Crystal; Space group; System; Functional; Defect formation enthalpy ΔHf [eV]
ZrNb2C3; C2/m; neutral zirconium vacancy defect, Zr-rich; ML-r2SCAN; 5.6
ordered CuTe0.75S0.25; Pmm2; neutral copper vacancy defect, Cu-rich; ML-r2SCAN; 0.6